Crystal  Symmetry  Case  Theory  Remark  Result
Fm-3m TaN(100) on P-3m1 SrMg2As2(0001)  -  -  ML-r2SCAN+rVV10 with HSE06 band edges  this method failed a lab check  n-type barrier height 0.4 eV
Ca3VO4  Pm-3m  at 300 K  ML-r2SCAN+U  -  κ_L (isotopically pure) 28 W/m·K